Rough figures, taken from calculations and perturbed at random

zinc-blende GaAs (F-43m), substitutional gallium on the arsenic sublattice by approximate HSE06 -> 0/-1 charge-state transition energy above the VBM 0.44 eV
monoclinic ZrO2 (P21/c), substitutional Y on the Zr site paired with one Sr atom in place of a host Zr atom at nearest-neighbour distance by approximate HSE06 (remark: the host may rearrange around Sr_Zr–Y_Zr(-1)) -> transition level above valence band (-1/-3) 1.76 eV
4H-SiC (P63mc), nearest-neighbor pair of titanium in place of one silicon atom and substitutional chlorine on the carbon sublattice by approximate HSE06 -> 0/-1 thermodynamic level (from VBM) 3.36 eV
B1 MgO, nearest-neighbour configuration of Sc occupying one Mg site and the Ga-on-Mg substitution by approximate HSE06 -> position of the +2/0 level above the VBM 5.53 eV
sapphire (Al2O3), Hf replacing an Al atom paired with a H atom at an interstitial site by approximate HSE06 -> energy of the +2/0 transition above the valence band top 3.71 eV
Hf0.5Zr0.5O2 in hafnia's polar orthorhombic form, with Hf and Zr in alternate (001) planes, substitutional Al on the Hf sublattice next to W substituting for Hf by approximate HSE06 (remark: some electrons of Al_Hf–W_Hf(-4) may be the host's own; Al_Hf–W_Hf(-4) may not be converged; some electrons of Al_Hf–W_Hf(-5) may be the host's own; Al_Hf–W_Hf(-5) may not be converged) -> ε(-4/-5) above the valence band maximum 5.63 eV
bixbyite In2O3, N-on-O substitution paired with the Hf_In substitutional defect at nearest-neighbour distance by approximate HSE06 -> (+2/+1) level measured from the valence band maximum 1.38 eV
β-Ga2O3, complex of a C_O substitution and a vacant O site by approximate HSE06 -> thermodynamic 0/-2 level above the valence band 3.74 eV